These calculated values have been blurred a little, so none is exact.

For a defect pair of indium at the hafnium position and carbon at the oxygen position in monoclinic HfO2 (P2_1/c), the metastable transition level above valence band (-2/-3) at the approximate HSE06 hybrid DFT level of theory is about 3.21 eV.
Property: metastable transition level above valence band (0/-1); system: a defect pair of nitrogen at the oxygen position and barium at the hafnium position in monoclinic HfO2 (remark: Ba_Hf–N_O(0) has rearranged away from the named sites; the host may rearrange around Ba_Hf–N_O(0)); approximate PBE0 value: 2.12 eV.
Applied to fluorine at the oxygen position in alpha-BeO, approximate r2SCAN meta-GGA gives the metastable transition level above valence band (0/-1) as 6.85 eV.
Result for interstitial O in InGaZnO4 (P2/m, an ordered alloy), approximate PBE0 level, metastable transition level above valence band (-1/-2): 3.0 eV.
The approximate HSE06 hybrid DFT value of the metastable transition level above valence band (+1/0) for Ti on Si's site next to interstitial F in 4H-SiC (P63mc) is about 2.20 eV.
Within the approximate PBE0 approximation, the metastable transition level above valence band (0/-1) for Al on La's site next to Al on La's site in hexagonal La2O3 (P-3m1) takes the value 5.53 eV.
